Estimated by a model fitted to DFT

When a Sn–Ni defect pair (Sn_Ga–Ni_Ga) in monoclinic Ga₂O₃ is calculated with ML-predicted HSE06, the binding energy (positive if they attract) (Ni_Ga(0) + Sn_Ga(+1) → Ni_Ga–Sn_Ga(+1)) is -0.01 eV. We ran ML-predicted HSE06 on Be on Hf's site next to Ta on Hf's site in monoclinic HfO2 in P21/c and found that its binding energy (positive if they attract) (Be_Hf(-2) + Ta_Hf(-1) → Be_Hf–Ta_Hf(-3)) is -0.13 eV. When Cu on In's site next to interstitial Cl in zinc-blende InP in F-43m is calculated with ML-HSE06 (remark: shallow levels aren't counted), the transition level below conduction band (0/-1) is 1.1 eV. We ran ML-HSE06 on a Li–Nb defect pair (Liᵢ–Nb_Ga) in cubic GaAs (remark: shallow levels aren't counted) and found that its transition level above valence band (+3/+2) is 0.11 eV. When a Fe–vacancy defect pair (Feᵢ–Vac_O) in bixbyite In₂O₃ is calculated with ML-estimated HSE06 (remark: shallow levels aren't counted), the transition level above valence band (+4/+3) is 1.21 eV. We ran estimated HSE06 on a vacancy–Na defect pair (Vac_Ga–Na_Ga) in monoclinic ZnGaInO₄ in P2/m (an ordered alloy) (remark: shallow levels aren't counted) and found that its transition level above valence band (+1/0) is 0.36 eV. We ran estimated HSE06 on a Zn–Cl defect pair (Zn_Ge–Cl_O) in rutile GeO₂ (remark: shallow levels aren't counted) and found that its transition level above valence band (0/-1) is 0.91 eV. When a Sb–S defect pair (Sb_Zr–S_O) in monoclinic ZrHfO₄ in Pc (an ordered alloy) is calculated with surrogate HSE06, the binding energy (positive if they attract) (between neutral defects) is 0.51 eV. When the complex formed by a vanadium interstitial defect and a substitutional Pd dopant in diamond cubic Si is calculated with ML-HSE06, the binding energy (positive if they attract) (Fermi level at the valence band's top) is 0.46 eV. When In on B's site next to interstitial Be in h-BN in P63/mmc is calculated with ML-estimated HSE06, the binding energy (positive if they attract) (In_B(0) + Be_i(+1) → In_B–Be_i(+1)) is 2.18 eV. We ran estimated HSE06 on Si interstitial migration in wurtzite AlN (q = -2) and found that its migration barrier is 1.48 eV. When a Mn–Ag defect pair (Mnᵢ–Ag_W) in tungstenite (WS₂) in P6₃/mmc is calculated with ML-HSE06, the binding energy (positive if they attract) (Ag_W(-1) + Mn_i(+2) → Ag_W–Mn_i(+1)) is 1.6 eV.